Output of a DFT surrogate for possibly hypothetical materials (not simulated directly).

ML-r2SCAN predicts that SrTi2Ga9 (P6/mmm) has an elastic constant (C12) of 59 GPa. ML-r2SCAN+rVV10 predicts that Te5H9Ga3FN2O12P3 (P-1) has an elastic constant (C12) of 19 GPa. ML-r2SCAN gives Si2CuInS5 (Cmc2_1) an elastic constant (C12) of 25 GPa. ML-r2SCAN gives Cu2N2Cl (I4/mmm) an elastic constant (C12) of 47 GPa.